Ca₂Yb₃Ga₁₁Ir₃Pt₆ (space group No. 164) by ML-r²SCAN → interband ε2 (3 eV) 10.3
HfRu₆In₅ (space group No. 65) by ML-r²SCAN → interband ε2 (3 eV) 14.1